Within ML-r²SCAN, Cd2Ti4O9F2 in #2 is found to have an elastic constant (C13) of 102 GPa. Pb2VO2(SeO3)2Cl in #4 was studied in ML-r2SCAN shifted to the HSE06 gap, where its refractive index at 589 nm equals 2.18.